{"compound": "Y2Cu2NiRuPt2", "space_group": "C2/m, no. 12", "method": "ML-HSE06", "estimated E_gap [eV]": 0.00}
{"compound": "ZrGa2/CdZnTe2(110)", "method": "ML-r2SCAN with HSE06 band edges", "remark": "this method failed a lab check", "n-type barrier height [eV]": 0.54}
{"compound": "rhombohedral LaAlO3(0001) covered by hexagonal La10Si8O3(10-10)", "method": "ML-r2SCAN+rVV10 with HSE06 band edges", "remark": "this method failed a lab check", "n-type barrier height [eV]": 0.85}
{"compound": "amorphous Si0.71B0.25Zr0.04O0.59N0.85", "method": "ML-r2SCAN with HSE06's shift", "remark": "a learned potential made the glass; this method failed a lab check", "estimated optical gap E_opt from Tauc extrapolation [eV]": 4.05}
{"compound": "CuScGaO4", "space_group": "P2/m, no. 10", "system": "T = 300 K", "method": "ML-r2SCAN", "isotopically pure lattice thermal conductivity [W m-1 K-1]": 11.8}
{"compound": "VGa7Cu2Ir6", "space_group": "P4/mmm", "method": "ML-r2SCAN", "plasma frequency ωp [eV]": 3.40}
{"compound": "Tb2InGe2", "space_group": "P4/mbm", "method": "ML-r2SCAN", "elastic shear modulus [GPa]": 39.2}
{"compound": "Au(111) on La2O3(0001) (A-type sesquioxide structure)", "method": "ML-r2SCAN+rVV10", "remark": "this method failed a lab check", "ideal work of separation [J m-2]": 0.76}
{"compound": "Nb3Ir/ZnO(10-10)", "method": "ML-r2SCAN with HSE06 band edges", "remark": "this method failed a lab check", "n-type barrier height [eV]": -0.13}
{"compound": "Rh4ZnGa3", "space_group": "R3, no. 146", "method": "ML-r2SCAN", "elastic shear modulus [GPa]": 74}
{"compound": "tetragonal Mo5Si3(100) on top of rhombohedral Ba3Nb2O8(0001)", "method": "ML-r2SCAN+rVV10", "remark": "this method failed a lab check", "ideal work of separation [J m-2]": 1.27}
{"compound": "CsAgSrCl4", "space_group": "P2_1/m, no. 11", "method": "ML-r2SCAN+rVV10", "estimated E_gap [eV]": 3.80}
{"compound": "LaRuIn2", "space_group": "I4/m, no. 87", "system": "(3 1 0)-oriented surface", "method": "ML-r2SCAN", "E_surf [J m-2]": 0.90}
{"compound": "Ho2Ir2Sn", "space_group": "Immm, no. 71", "method": "ML-r2SCAN+rVV10", "incompressibility [GPa]": 135}
{"compound": "amorphous Al2O3–GeO2–ZnO (26.6 mol% Al2O3, 49.4 mol% GeO2, 24.1 mol% ZnO)", "method": "ML-r2SCAN", "remark": "a learned potential made the glass", "low-frequency dielectric constant": 9.1}
{"compound": "Au", "space_group": "Fm-3m", "system": "dilute Rh solute", "method": "ML-r2SCAN", "E_sol relative to the pure solute element [eV]": 0.53}
{"compound": "amorphous Co70Ti16Si14 (at.%)", "method": "ML-r2SCAN", "remark": "a learned potential made the glass", "mass per unit volume [g cm⁻³]": 7.50}
{"compound": "Pb21Se22S", "space_group": "P-1, no. 2", "system": "(0 1 1)-oriented surface", "method": "ML-r2SCAN", "ionization potential [eV]": 5.01}
{"compound": "Ca5Te3O14", "space_group": "Cmce, no. 64", "system": "(1 0 0)-oriented surface, from the bulk band edges", "method": "ML-HSE06", "ionization potential [eV]": 6.90}
{"compound": "PrCd7Ga3Pd", "space_group": "Cmcm", "method": "ML-r2SCAN", "elastic shear modulus [GPa]": 28.5}
{"compound": "Ti7FeSiC7", "space_group": "F-43m, no. 216", "system": "C_i migration, path: the easiest", "method": "ML-r2SCAN on a learned potential's paths", "migration barrier [eV]": 1.06}
{"compound": "Tl2AcCe3O12", "space_group": "R-3m, no. 166", "method": "ML-HSE06", "estimated E_gap [eV]": 2.50}
{"compound": "Ba3MgZnNi3Pd3O3", "space_group": "P4_2/nnm, no. 134", "method": "ML-r2SCAN", "estimated E_gap [eV]": 0.00}
{"compound": "BeO(10−10) covered by Ag(001)", "method": "ML-r2SCAN+rVV10", "remark": "this method failed a lab check", "ideal work of separation [J m-2]": 0.56}
{"compound": "Nb3GeTe6", "space_group": "Pnma, no. 62", "method": "ML-r2SCAN+D4", "E_f [eV/atom]": -0.50}
{"compound": "amorphous PbO–ZrO2–WO3 (41 mol% PbO, 38 mol% ZrO2, 21 mol% WO3)", "method": "ML-r2SCAN with HSE06's shift", "remark": "a learned potential made the glass; this method failed a lab check", "estimated optical gap E_opt from Tauc extrapolation [eV]": 3.62}
{"compound": "CaMgNa4O10", "space_group": "R3m, no. 160", "system": "T = 300 K", "method": "ML-r2SCAN+U", "isotopically pure lattice thermal conductivity [W m-1 K-1]": 2.33}
{"compound": "Ba3Sn3Bi4", "space_group": "P2_1/m, no. 11", "system": "Sn_Bi–Bi_Sn double antisite, charge: 0", "method": "ML-r2SCAN", "formation energy of a close antisite pair [eV]": 0.26}
{"compound": "monolayer MoSe2 on PtTe", "method": "ML-r2SCAN+rVV10", "unrelaxed W_sep [J m-2]": 0.33}
{"compound": "Gd3Rh3Ga8", "space_group": "Cmcm, no. 63", "system": "(1 3 2)-oriented surface", "method": "ML-r2SCAN", "vacuum work function [eV]": 3.92}
{"compound": "Ir4Pt4BeSi3", "space_group": "P-43m, no. 215", "method": "ML-r2SCAN", "estimated E_gap [eV]": 0.00}
{"compound": "NbPt2 on Si(111)", "method": "ML-r2SCAN with HSE06 band edges", "remark": "this method failed a lab check", "n-type barrier height [eV]": 0.68}